Machine-learning estimates, not calculations

crystal & case & theory & remark & 0/-1 level relative to the VBM [eV] \\
\hline
monoclinic HfO2 & nearest-neighbour configuration of the Nb_Hf substitutional defect and a single F interstitial & estimated HSE06 & shallow levels aren't counted & 3.97 \\